At the ML-r2SCAN+U level, Ba$_2$GdCoCu$_2$MoO$_8$ (Pmmm) shows an effective mass of electrons of 1.10 m_0. According to ML-r2SCAN+rVV10, Rb$_2$InP$_2$S$_7$ (C2/m) has an effective mass of electrons of 1.18 m_0. According to ML-r2SCAN+rVV10, Sr$_4$OBr$_6$ (P6$_3$mc) has an effective mass of electrons of 0.36 m_0. At the ML-r2SCAN+U level, SrV$_2$F$_{12}$ (C2/c) shows an effective mass of electrons of 21.0 m_0.